Estimates from a network trained on simulations for real and hypothetical materials (not calculations):

formula, space group, case, method, remark, (+1/0) defect level below the bottom of the conduction band [eV]
orthorhombic rubidium cadmium bromide, Pnma, Cd antisite on the Rb site (Cd_Rb), ML-r²SCAN+rVV10 with HSE06 band edges, further charges may be stable, 1.18
orthorhombic CaGeN₂, Pna2₁, N antisite on the Ge site (N_Ge), ML-r²SCAN with HSE06 band edges, further charges may be stable, 2.34
tetragonal copper indium aluminum telluride Cu₂InAlTe₄, I4̄2m, Mg-on-Cu substitution (Mg_Cu), ML-r²SCAN+rVV10 with HSE06 band edges, further charges may be stable, 0.01
orthorhombic silver tetrathiophosphate, Pmn2₁, Ba-on-Ag substitution (Ba_Ag), ML-HSE06, further charges may be stable, 0.11
tetragonal ordered GaSb₀.₅P₀.₅, P4̄m2, P antisite on the Ga site (P_Ga), ML-r²SCAN with HSE06 band edges, further charges may be stable, 0.45
YBiO4, P2/c, F on O's site, ML-HSE06, further charges may be stable, 0.04
orthorhombic zinc beryllium oxide Zn₂BeO₃, Imm2, Tb-on-Zn substitution (Tb_Zn), ML-r²SCAN with HSE06 band edges, further charges may be stable; 4f levels left out, 0.05
baghdadite (Ca₃ZrSi₂O₉), -, F-on-O substitution (F_O), ML-r²SCAN with HSE06 band edges, further charges may be stable, 0.98
monoclinic GdSeF, P2₁/m, F vacancy (V_F), ML-r²SCAN with HSE06 band edges, further charges may be stable, 0.45
tetragonal silver sulphide, P4₃2₁2, Sr-on-Ag substitution (Sr_Ag), ML-DD-RSH-CAM, further charges may be stable, 0.00
tetragonal yttrium orthophosphate, I4₁/amd, P vacancy (V_P), ML-r²SCAN with HSE06 band edges, further charges may be stable, 5.37
orthorhombic calcium magnesium arsenide Ca₂MgAs₂, Cmc2₁, La-on-Ca substitution (La_Ca), ML-DD-RSH-CAM, further charges may be stable, 0.02